Estimates from a network trained on simulations for known or invented materials (not simulated directly)

With ML-r2SCAN with HSE06 band edges, we obtain for an Al-on-Cu antisite defect (Al_Cu) in CuAlSe2 (P-4m2) (at the allowed chemical potentials that minimize its formation energy) (remark: further charges may be stable) a formation energy with Fermi level in mid gap of 1.7 eV.
Calculations on a HfMg3InAg2(110) slab (I-43d) with ML-r2SCAN meta-GGA yield a surface energy of 1.0 J/m².
With ML-r2SCAN meta-GGA, we obtain for the (101) surface of Y2Mo3O12 (P-421m) an ionization energy of 7.5 eV.
With ML-r2SCAN meta-GGA, we obtain for Pt alloyed with Mn (T = 900 K) a free energy of segregation to grain boundaries of 0.1 eV.